These calculated values have been blurred a little, so none is exact

Task: estimate the approximate HSE06 result for interstitial F and a single Nb atom replacing Hf on neighbouring sites in monoclinic HfO2 (remark: Nb_Hf–F_i can rearrange into a lower defect).
Answer: thermodynamic charge transition level (0/-1) from the valence band 3.9 eV